| Formula | Symmetry | Case | Method | Surface energy per unit area [J/m²] |
|---|---|---|---|---|
| C$_{5}$H$_{12}$GaN | P2$_{1}$/c | (100)-oriented surface | ML-DFT-r2SCAN | 0.0 |